Estimates for ideal, clean interfaces

With surrogate r2SCAN+rVV10, we obtain for Cu(111) on a Ti2N(101) substrate (remark: this method has passed no lab check, and failed one on pairs that react) a work of separation of 2.8 J/m².

Calculations on R32 Ni3Se2(01-12) on Fm-3m TiN(100) with surrogate r2SCAN+rVV10 yield a work of separation of 0.8 J/m².

Calculations on an YZn(111)/CaGa4O7(20-1) junction with surrogate r2SCAN+rVV10 (remark: this method failed a lab check: work of separation) yield a work of separation of 3.3 J/m².

Calculations on Pm-3n V3Ge(111) on R-3c InF3(01-12) with surrogate r2SCAN+rVV10 (remark: this method failed a lab check: work of separation) yield a work of separation of 2.1 J/m².

With surrogate r2SCAN+rVV10, we obtain for Al3Sc(111) on a diamond-structured C(001) substrate (remark: this method failed its lab check) a work of separation of 2.9 J/m².

With surrogate r2SCAN+rVV10, we obtain for a FeSn(0001)/hexagonal La(0001) junction a work of separation of 2.5 J/m².

Calculations on Pnma PdGe(011) on Fm-3m Yb(100) with surrogate r2SCAN+rVV10 yield a work of separation of 2.6 J/m².

With surrogate r2SCAN+rVV10, we obtain for an AuSn(0001)/CoGa3(111) junction a work of separation of 2.3 J/m².

Calculations on a Na(100)/NaN3(01-12) junction with surrogate r2SCAN+rVV10 (remark: this method failed a lab check: work of separation) yield a work of separation of 0.4 J/m².

Calculations on a Sb2Te(0001)/GaP(110) junction with surrogate r2SCAN+rVV10 (remark: this method failed a lab check: work of separation) yield a work of separation of 0.4 J/m².

Calculations on a LiAlSi(110)/cubic CdS(110) junction with surrogate r2SCAN+rVV10 yield a work of separation of 1.7 J/m².

Calculations on P63/mmc Ru(0001) on P4/nmm LaCuOS(101) with surrogate r2SCAN+rVV10 (remark: this method failed a lab check: work of separation) yield a work of separation of 2 J/m².

With surrogate r2SCAN+rVV10, we obtain for a Ru(10-10)/monoclinic MoO2(10-1) junction a work of separation of 2.4 J/m².

With surrogate r2SCAN+rVV10, we obtain for I4/mmm TaNi2(001) on Fm-3m InTe(111) a work of separation of 2.2 J/m².

With surrogate r2SCAN+rVV10, we obtain for P63/mcm Ti5Si3(10-10) on P4/mbm V3B2(110) a work of separation of 6 J/m².

With surrogate r2SCAN+rVV10, we obtain for a Na(110)/Fe(100) junction a work of separation of 1.1 J/m².